Task: estimate the ML-HSE06 + SOC result for Si0.65625Ge0.34375/Si0.46875Ge0.53125 on Si0.875Ge0.125(001) (remark: this method failed a lab check).
Answer: hole barrier from the first layer into the second -0.19 eV

Q: What does ML-DFT-r2SCAN give for the (101) surface of HAl3O5 [P21]?
A: The surface energy is 1.59 J/m2.

Q: What does ML-r2SCAN with HSE06's shift give for amorphous bismuth tantalum lanthanum oxide (Ta/(Bi+Ta+La) = 0.36, La/(Bi+Ta+La) = 0.16) (remark: a learned potential made the glass; this method failed a lab check)?
A: The estimated Tauc gap is 3.83 eV.

Task: estimate the ML-DFT-r2SCAN result for trigonal AuCuCa₂As₂ [P3m1, #156].
Answer: phonon-limited resistivity at 300 K 62 μΩ cm

Task: estimate the ML-r2SCAN with HSE06 band edges result for an Ir₂Si contact to AlP(001) (remark: this method failed a lab check).
Answer: electron barrier 0.79 eV

Task: estimate the ML-DFT-r2SCAN result for amorphous Si97Al3 oxide (remark: a learned potential made the glass).
Answer: static dielectric constant 3.83

Q: What does ML-HSE06 + SOC give for the Ga₀.₁₂₅In₀.₈₇₅P/Al₀.₉₃₇₅Ga₀.₀₆₂₅As₀.₆₂₅Sb₀.₃₇₅ heterojunction grown on AlAs₀.₉₃₇₅Sb₀.₀₆₂₅(001) (remark: this method failed a lab check)?
A: The electron barrier from the first layer into the second is 0.34 eV.

Q: What does ML-DFT-r2SCAN give for the (10-13) surface of Bi3Pb4Ge2 [P-3m1]?
A: The surface energy is 0.31 J/m2.

Task: estimate the ML-r2SCAN with HSE06 band edges result for a NiSi₂ contact to GaN(0001) (remark: this method failed a lab check).
Answer: electron barrier 0.53 eV

Q: What does ML-DFT-r2SCAN give for a crystalline CdTa/a-HfO₂ gate stack (remark: a learned potential made the glass)?
A: The unrelaxed work of separation is 2.20 J/m².

Task: estimate the ML-DFT (LDA) result for the (20-21) surface of Sc2NiTiO2 [P63/mmc].
Answer: surface energy 1.56 J/m2

Q: What does ML-DFT-r2SCAN give for Ir and Si on each other's sites in Ir3Si7 [Im-3m] (charge: 0)?
A: The energy to exchange two nearby atoms is 3.02 eV.

Task: estimate the ML-r2SCAN+rVV10 result for LiHgGe4I8 [P31m].
Answer: mean electron mass 0.48 m_e

Task: estimate the ML model of a dielectric-dependent hybrid + SOC result for SrTiO3/AgNbO3 on K0.5Ag0.5TaO3(001) (remark: this method failed a lab check).
Answer: hole barrier from the first layer into the second -0.52 eV

Q: What does ML-r2SCAN+rVV10 give for amorphous tantalum yttrium aluminum oxide (Y/(Ta+Y+Al) = 0.17, Al/(Ta+Y+Al) = 0.15) (remark: a learned potential made the glass)?
A: The density is 6.91 g/cm³.

Task: estimate the ML-r2SCAN+rVV10 result for Sc-C metallic glass (4 at.% C, balance Sc, ρ = 2.326 g/cm³) (remark: a learned potential made the glass).
Answer: formation energy 0.14 eV/atom